formula & symmetry & system & method & remark & defect formation energy for a midgap Fermi level, minimized over the allowed atomic chemical potentials [eV] \\
\hline
SbS2 & C2/m & Si on Sb's site & an ML model of the study of a defect (r²SCAN+rVV10, against HSE06's band edges) & further charges may be stable & 1.55 \\